Surrogate-model predictions

estimated r2SCAN+rVV10 predicts that a film of Sc (0001) on WO2 (100) (tugarinovite type) (remark: this method has passed no lab check, and failed one on pairs that react) has a work of separation of 3.3 J/m².
estimated r2SCAN+rVV10 gives the Mo2N (001)/SrSi6N8 (110) interface (remark: this method failed a lab check: work of separation) a work of separation of 2.9 J/m².
estimated r2SCAN+rVV10 gives the Ta (110)/LuS (100) interface a work of separation of 2.4 J/m².
estimated r2SCAN+rVV10 predicts that the BaMoO3 (111)/NbRh3 (111) interface has a work of separation of 4.3 J/m².
estimated r2SCAN+rVV10 gives the HfGe2 (010)/ScAuSn (110) interface (remark: this method failed a lab check: work of separation) a work of separation of 2.3 J/m².
estimated r2SCAN+rVV10 gives the TiAl (101)/HfSe2 (0001) interface (remark: this method failed a lab check: work of separation) a work of separation of 0.9 J/m².
estimated r2SCAN+rVV10 gives the Mo3Ga (110)/Sr3SnO (110) interface a work of separation of 2.1 J/m².
estimated r2SCAN+rVV10 predicts that the InTe (111)/SrZnO2 (001) interface (remark: this method failed a lab check: work of separation) has a work of separation of 0.8 J/m².
estimated r2SCAN+rVV10 predicts that Cmc21 SrBi2Ta2O9(110) on P63/mmc MoS2(0001) has a work of separation of 0.4 J/m².
estimated r2SCAN+rVV10 gives the Sn (100)/ZrTe (10-10) interface a work of separation of 0.5 J/m².
estimated r2SCAN+rVV10 predicts that a film of Pt (001) on OsB2 (210) (ruthenium diboride type) (remark: this method has passed no lab check, and failed one on pairs that react) has a work of separation of 4.1 J/m².
estimated r2SCAN+rVV10 gives the K (100)/Nb5Ge3 (110) interface a work of separation of 1.2 J/m².
estimated r2SCAN+rVV10 predicts that I4/mmm ZrH2(101) on P-3m1 SrMg2As2(0001) (remark: this method failed a lab check: work of separation) has a work of separation of 1 J/m².
estimated r2SCAN+rVV10 predicts that a film of Be (0001) on Li2O (111) (antifluorite type) (remark: this method failed a lab check: a work of adhesion's change between two substrates) has a work of separation of 0.6 J/m².
estimated r2SCAN+rVV10 predicts that the Ru5Si3 (010)/NbSe2 (0001) interface has a work of separation of 1.5 J/m².
estimated r2SCAN+rVV10 gives a film of Rh (001) on Ta3N5 (110) (pseudobrookite type) (remark: this method failed its lab check) a work of separation of 2.5 J/m².